# Machine-learning estimates (not simulated directly)

With ML-r2SCAN with HSE06's shift, we obtain for melt-quenched amorphous SiAlPOx (Si:Al:P = 54:34:12) (remark: a learned potential made the glass; this method failed a lab check) a predicted optical band gap E_g from the Tauc plot of 6.8 eV. With ML-r2SCAN with HSE06 band edges, we obtain for Ba on Se's site in Ba2Ag8Se7 (Pmn21) (in the growth that favours it most) (remark: further charges may be stable) a midgap formation energy of 2.9 eV. Calculations on Ti vacancy (v_Ti) diffusion in calcium titanium oxide (Ca6TiO8) (Fm-3m, #225) (ion charge: 1, path: the easiest) with ML-r2SCAN on a learned potential's paths yield an E_m of 3.0 eV. With ML-r²SCAN, we obtain for CaCdAs4 (F222) a K_0 of 41 GPa. Calculations on Fm-3m KF(100) grown on P6_222 CrSi2(10-10) with ML-r2SCAN+rVV10 with HSE06 band edges yield a VBO (KF − CrSi2) of -6.0 eV. With ML-r²SCAN, we obtain for the intermetallic Pd2Pt3Rh3 (0 0 1) surface (Fmmm, #69) a γ_surf of 2.0 J/m2. Calculations on crystalline ZrScC2 deposited on a-Al2O3, with 4.5 O/nm² at the interface with ML-r²SCAN (remark: a learned potential made the glass; this method failed a lab check) yield an effective workfunction Φ_eff of 3.7 eV. With ML-r²SCAN, we obtain for Mg in Ru at 700 K a Gibbs energy of GB segregation of -0.6 eV. With ML-r²SCAN, we obtain for a (1 1 1)-oriented surface of chromium cobalt boride (Cr2Co6B) (Fm-3m, #225) a workfunction of 4.9 eV. Calculations on Fd-3m Ag2MoO4(111) grown on P-3m1 SrZn2P2(10-11) with ML-r2SCAN+rVV10 with HSE06 band edges yield a VBO (Ag2MoO4 − SrZn2P2) of -1.9 eV. Calculations on a-La0.6P0.4O1.9 deposited on single-layer MoSe2 with ML-r2SCAN with hybrid band edges (remark: a learned potential made the glass; this method failed a lab check) yield a CBO (La0.6P0.4O1.9 − MoSe2) of 3.3 eV. With ML-HSEsol, we obtain for CdGa16Se16Te16Zn7 (C2, #5) a ΔE_f of -0.6 eV per atom. Calculations on P6_3mc BeO(11-20) contacted by I4/mcm W2B(001) with ML-r2SCAN+rVV10 with HSE06 band edges (remark: this method failed a lab check) yield an electron injection barrier of 4.7 eV. With ML-HSEsol, we obtain for BiCaLiMoO6 (Pna2_1, #33) a predicted E_gap of 4.3 eV. Calculations on amorphous Ge25As33Al7Se35 with ML-HSE (remark: a learned potential made the glass) yield a predicted E_gap (excl. tail states) of 1.9 eV. With ML-r2SCAN and HSE06, we obtain for lithium samarium osmium sulfide (LiSm2OsS6) (P2_1/c, #14) a total (electronic + ionic) dielectric constant of 20. With ML-r2SCAN+rVV10 with HSE06 band edges, we obtain for Fm-3m Ar(100) grown on I-42d CaGeN2(110), lattice match 2 a VBO (Ar − CaGeN2) of -6.0 eV. Calculations on a (30-32)-oriented surface of scandium vanadium boride (ScV3B8) (P6/mmm, #191) with ML-r²SCAN yield a workfunction of 4.3 eV. Calculations on La7Zn3 (Pmma) with ML-r²SCAN yield a predicted E_gap of 0.0 eV. With ML-HSE, we obtain for the S2SeY2 (0001) surface (P-3m1, #164) (from the bulk band edges) an ionization energy of 6.9 eV. With ML-DD-RSH-CAM, we obtain for a Ge-on-N substitution (Ge_N) in C7H13Cl2Mo2NO6 (P-1, #2) (remark: further charges may be stable) a trap level E_t − E_v (0/−1) of 3.6 eV. With ML-r2SCAN with HSE06 band edges, we obtain for InAlAs2(001) contacted by Mg3La (remark: this method failed a lab check) an electron injection barrier of 0.2 eV. With ML-r²SCAN, we obtain for Ta15AlGe2N10 (P-4) an electrical resistivity at 300 K of 90 μΩ cm. With ML-r²SCAN, we obtain for a-Fe–Si–B (82 at.% Fe, 4 at.% Si and 14 at.% B) (remark: a learned potential made the glass) a gravimetric density of 7.3 g cm⁻³.